The numbers that follow are not calculations or measurements: all are machine-learned estimates of what the specified method would give. Some random noise has been added.

For the segregation energy per atom (most stable interface position minus a position inside the semiconductor) of one N atom in an interstitial position at the boundary between Si(110) and a film of V3Ge (remark: an idealized interface), surrogate r2SCAN yields -1.15 eV.
The surrogate r2SCAN number for the dopant segregation energy of Al on the Si sublattice located at the Si(111)/TaCr2 (relaxed from COD 1527318) boundary (remark: an idealized interface) is -1.4 eV.
Method: surrogate r2SCAN; property: segregation energy (final minus initial energy as the dopant leaves the semiconductor interior for the best interface site); structure: an interstitial Sc atom at the SiGe(001) face beneath a layer of Yb (fcc) (remark: an idealized interface); value: about -1.0 eV.
Going by surrogate r2SCAN, the segregation energy (minimum dopant energy over interface sites minus its energy within the semiconductor) for interstitial Hf at the boundary between Si(111) and a film of Pd (remark: an idealized interface) should be -2.0 eV.
With surrogate r2SCAN, the interface segregation energy for an interstitial C atom placed at the AuSn-on-Si(001) interface (remark: an idealized interface) is -1.31 eV.
Estimated interface segregation energy (lowest-energy interface site minus semiconductor bulk site) for an interstitial Ti atom where Ti meets Si(110) (remark: an idealized interface) (surrogate r2SCAN): -2.9 eV.
What does surrogate r2SCAN give for the interface segregation energy of the Ti_i defect at the plane of contact between amorphous AlO1.29N0.14 and Si(001) (remark: an idealized interface; a learned potential made the glass)? about 0.1 eV.
With the surrogate r2SCAN functional, the segregation energy per dopant atom for Te on the Ge sublattice where YPd3 (relaxed from COD 1522384) meets Ge(001) (remark: an idealized interface) works out to -1.66 eV.
According to surrogate r2SCAN, the segregation energy for one In atom in place of a host Ge atom in the interfacial region of Hf5Si3 (Mn5Si3 type)/Ge(111) (remark: an idealized interface) equals -0.57 eV.
Property: segregation energy (negative when the best interface site is more stable than a site inside the semiconductor); system: the PtGe/Si(001) heterointerface hosting an extra vanadium atom between lattice sites (remark: an idealized interface); surrogate r2SCAN value: -2.01 eV.
Going by surrogate r2SCAN, the solute segregation energy (energy with the dopant at its preferred interface site less that with it in the semiconductor) for the LaZn/Si(001) heterointerface hosting an interstitial Al atom (remark: an idealized interface) should be about -3.44 eV.
Evaluating the segregation energy (dopant energy at the best interface site minus that inside the semiconductor) for the Sb_Si substitutional defect located at the SiGe(110)/PtZn (relaxed from COD 1522602) boundary (remark: an idealized interface) with surrogate r2SCAN gives -0.7 eV.
With surrogate r2SCAN, the interface segregation energy (referenced to the dopant inside the semiconductor, negative if the best interface site attracts it) for one B atom in an interstitial position at the interface of Y on Ge(111) (remark: an idealized interface) is about -2.6 eV.
Next is VGe2 (CrSi2 type) on Si(001) with interstitial Mo at the interface (remark: an idealized interface), where surrogate r2SCAN puts the interface segregation energy (lowest-energy interface site minus semiconductor bulk site) at -1.8 eV.
Checked the surrogate r2SCAN segregation energy (minimum dopant energy over interface sites minus its energy within the semiconductor) for one Ta atom in an interstitial position at the interface between VIr3 and Si(111) (remark: an idealized interface) and got -2.29 eV.
What does surrogate r2SCAN give for the best-site segregation energy (interface minus semiconductor interior) of the S_i defect at the Ca (fcc)/SiGe(110) interface (remark: an idealized interface)? -5.5 eV.
With surrogate r2SCAN, the interfacial dopant segregation energy for the F interstitial at the Ca/Si(001) interface (remark: an idealized interface) is about -4.4 eV.
Surrogate r2SCAN puts the segregation energy per dopant atom for amorphous Sc0.6La0.4O1.5 on Si(001) with Al occupying one Si site at the interface (remark: an idealized interface; a learned potential made the glass) at -0.6 eV.
